Estimated by a model fitted to DFT

compound; case; functional; remark; ε(1+/0) − Ev [eV]
4H-SiC; carbon–germanium complex (CSi–GeC); ML-predicted HSE06; shallow levels aren't counted; 0.64